Estimates, from a fitted model

Table. ML-estimated Vickers hardness [GPa].
CuCo<sub>2</sub>S<sub>3</sub>, 3.1
Ti<sub>0.51</sub>V<sub>0.49</sub>C, 33
K<sub>3</sub>AlS<sub>3</sub>, 1.0
Ta<sub>2</sub>SnC, 4.4
Bi<sub>1.63</sub>Sn<sub>0.37</sub>Pd, 2.4
Ti<sub>0.26</sub>Er<sub>0.074</sub>Hf<sub>0.296</sub>Zr<sub>0.37</sub>NiSn, 6.7
FeCoCuNi, 1.9
Ta0.92Zr0.08O (Fm-3m), 16
GdGa<sub>4</sub>O, 4.3
Mn2Si, 11
Ga<sub>3</sub>BN<sub>4</sub>, 19
Tb<sub>2</sub>CuGe<sub>2</sub>, 4.7
Sr<sub>2</sub>Cr<sub>0.68</sub>Ru<sub>1.32</sub>O<sub>6</sub>, 10
Ti0.9Nb0.1C, 31
HfCrGe, 6.6
Hf0.7Zr0.3B2 (P6/mmm), 20